Approximate values: calculated results with some random noise added.

For the (Ta_Sn + N_O) complex in rutile SnO2 (P42/mnm, No. 136), the binding energy (positive if they attract) (between neutral defects) expected from approximate HSE06 is about 1.5 eV.
For the (Y_Al + Ge_Al) complex in wurtzite AlN, the approximate HSE06 binding energy (positive if they attract) (between neutral defects) is 0.58 eV.
Note that the approximate HSE06 binding energy (positive if they attract) (between neutral defects) for Si on Al's site next to a vacancy of N in wurtzite AlN (P63mc) is 1.78 eV.
The approximate HSE06 data give the binding energy (positive if they attract) (between neutral defects) for the (P_Si + As_Si) complex in Si-I as about 0.19 eV.
Our approximate HSE06 estimate of the binding energy (positive if they attract) (between neutral defects) for Y on Hf's site next to interstitial F in monoclinic HfO2 (P21/c) (remark: Y_Hf–F_i(0) can rearrange into a lower defect; the host may rearrange around Y_Hf–F_i(0); Y_Hf–F_i can rearrange into a lower defect; the host may rearrange around F_i(0); F_i can rearrange into a lower defect) is 1.1 eV.
If approximate HSE06 is used for the (H_i + V_Ti) complex in rutile (TiO2) (remark: sensitive to the host's soft mode; the host may rearrange around v_Ti–H_i(0); the host may rearrange around v_Ti(0)), the resulting binding energy (positive if they attract) (between neutral defects) is 2.56 eV.
The table lists the approximate HSE06 binding energy (positive if they attract) (between neutral defects) for B on Ge's site next to Bi on Ge's site in diamond-cubic Ge (Fd-3m) as 0.73 eV.
For the binding energy (positive if they attract) (between neutral defects) for the (F_C + B_Si) complex in 4H-SiC (P63mc, No. 186), the approximate HSE06 value is about 4.2 eV.
In the approximate HSE06 description of P on Si's site next to interstitial H in β-Si3N4 (P63/m), the binding energy (positive if they attract) (between neutral defects) is 3.8 eV.
Approximate HSE06 puts the binding energy (positive if they attract) (between neutral defects) for Cl on O's site next to Mg on Al's site in alpha-Al2O3 (R-3c) at 8.42 eV.
For Al on Ge's site next to Y on Ge's site in α-quartz GeO2 (P3121) (remark: Al_Ge–Y_Ge can rearrange into a lower defect; Y_Ge can rearrange into a lower defect), the approximate HSE06 binding energy (positive if they attract) (between neutral defects) is about 1.7 eV.
We report the approximate HSE06 binding energy (positive if they attract) (between neutral defects) for the (O_C + B_Si) complex in 4H-SiC as 3.7 eV.
The short answer is that the approximate HSE06 binding energy (positive if they attract) (between neutral defects) for Hf on Ga's site next to Si on Ga's site in beta-Ga2O3 (C2/m) is about -0.2 eV.
If you need the binding energy (positive if they attract) (between neutral defects) for the (Hf_Ge + Hf_Ge) complex in alpha-quartz GeO2, approximate HSE06 gives -0.3 eV.
This section concerns C on Ga's site next to P on N's site in wurtzite GaN (P63mc) (remark: C_Ga–P_N(+1) can rearrange into a lower defect; C_Ga–P_N can rearrange into a lower defect), whose binding energy (positive if they attract) (between neutral defects) in approximate HSE06 is about 1.39 eV.
For the binding energy (positive if they attract) (between neutral defects) for the (Sn_Ga + Hf_Ga) complex in beta-Ga2O3 (C2/m, No. 12), the approximate HSE06 value is -0.61 eV.
The table lists the approximate HSE06 binding energy (positive if they attract) (between neutral defects) for the (V_O + Mg_Sc) complex in cubic Sc2O3 as about 4.04 eV.
For the (P_N + Mn_Ga) complex in wurtzite GaN (P63mc, No. 186), we find the approximate HSE06 binding energy (positive if they attract) (between neutral defects) to be about 0.68 eV.
